BaPdAs [P2_13], (1 0 0) slab | ML-PBEsol | surface energy: 0.8 J/m²
Tb3In4Sb2 [P4_2] | ML-r²SCAN | resistivity at 300 K: 42 μΩ cm
Cu2HgSiTe3S [Cm], N on S's site | ML-DD-RSH-CAM (remark: further charges may be stable) | transition level above valence band (0/-1): 0.1 eV
Si3Ni2Ge3Ru2 [Immm], (103) surface | ML-r²SCAN | surface energy: 1.3 J/m²